Values estimated by a neural network for materials that may not exist (not simulated directly):

| compound | symmetry | functional | result |
|---|---|---|---|
| CdAl2Te2Se2 | C2 | ML-r2SCAN and r2SCAN+rVV10 | ε_∞ 6.4 |
| KHS2O7 | P21/c | ML-r2SCAN | ε_∞ 2.2 |
| RbBaCaV3O12 | Pmmm | ML-r2SCAN | electronic contribution to the dielectric constant from r2SCAN 3.1 |
| Ba2CaSc2O6 | P1 | ML-HSE06 | ε_∞ 3.8 |